Properties predicted by machine learning for materials that may not exist (not calculations).

We ran ML-HSE06 on a-Sb40Se38As22 (remark: a learned potential made the glass) and found that its estimated gap without tail states is 1.53 eV.
When a-Te86Sb14 is calculated with ML-r²SCAN+D3 (remark: a learned potential made the glass), the estimated gap without tail states is 0.85 eV.
We ran ML-HSE06 on a-Si57Te43 (remark: a learned potential made the glass) and found that its estimated gap without tail states is 1.68 eV.
We ran ML-HSE06 on a-Si0.73Ta0.2Al0.07O1.16N0.6 (remark: a learned potential made the glass) and found that its estimated gap with tail states is 3.41 eV.